magnesium indium telluride (No. 82) was studied in ML-r2SCAN+rVV10, where its lattice contribution to the thermal conductivity at room temperature (directional average, single isotope per element, r2SCAN + BTE) equals 3.09 W/(m K).
Within ML-r²SCAN, Ag<sub>2</sub>PtS<sub>4</sub>Zn (No. 14) is found to have a lattice contribution to the thermal conductivity at room temperature (directional average, single isotope per element, r2SCAN + BTE) of 1.49 W/(m K).
Within ML-r²SCAN, CdP<sub>4</sub>Si<sub>2</sub>Zn (No. 82) (for T = 300 K) is found to have a κ<sub>lat</sub> without phonon-isotope scattering of 16.0 W/(m K).
In<sub>2</sub>Mn<sub>2</sub>S<sub>3</sub>Se<sub>2</sub> (No. 1) (for T = 300 K) was studied in ML-r2SCAN+rVV10, where its κ<sub>lat</sub> without phonon-isotope scattering equals 3.23 W/(m K).
VO(AsO4) (C2) (temperature: 300) was studied in ML-r²SCAN, where its lattice contribution to the thermal conductivity at room temperature (directional average, single isotope per element, r2SCAN + BTE) equals 5.3 W/(m K).
chalcopyrite BeGeN<sub>2</sub> was studied in ML-r²SCAN, where its lattice contribution to the thermal conductivity at room temperature (directional average, single isotope per element, r2SCAN + BTE) equals 99 W/(m K).
BSeF (R3m) (at 300 K) was studied in ML-r²SCAN, where its κ<sub>lat</sub> without phonon-isotope scattering equals 16.4 W/(m K).
Within ML-r2SCAN+rVV10, NbRb<sub>3</sub>S<sub>4</sub> (No. 62) (for T = 300 K) is found to have a κ<sub>lat</sub> without phonon-isotope scattering of 0.35 W/(m K).
N<sub>2</sub>S<sub>2</sub>SeY<sub>4</sub> (No. 12) was studied in ML-r²SCAN, where its lattice contribution to the thermal conductivity at room temperature (directional average, single isotope per element, r2SCAN + BTE) equals 7.5 W/(m K).
Sr3Ga2P4 (Pnnm) was studied in ML-r²SCAN, where its lattice contribution to the thermal conductivity at room temperature (directional average, single isotope per element, r2SCAN + BTE) equals 3.4 W/(m K).
Within ML-r²SCAN, BaAs (P-62m) (at 300 K) is found to have a κ<sub>lat</sub> without phonon-isotope scattering of 2.28 W/(m K).
InMg<sub>2</sub>O<sub>6</sub>Ta (No. 146) (temperature: 300) was studied in ML-r²SCAN, where its lattice contribution to the thermal conductivity at room temperature (directional average, single isotope per element, r2SCAN + BTE) equals 8.5 W/(m K).